Machine-learning estimates, not calculations

compound	system	theory	remark	(3+/2+) thermodynamic transition level above the valence band edge [eV]
baddeleyite-type hafnium oxide	Cu–O defect pair (Cu_i–O_i)	estimated HSE06 hybrid DFT	shallow levels aren't counted	0.64